Estimates from a network trained on simulations for real and hypothetical materials.

Ti (0001)/MgWO4 (010)
functional: ML-r2SCAN+rVV10
remark: this method failed a lab check
work of separation (WoS): 2.49 J m⁻²

RbRe2O4F7 in P2/c
functional: ML-HSE06 hybrid DFT
electronic dielectric constant: 2.49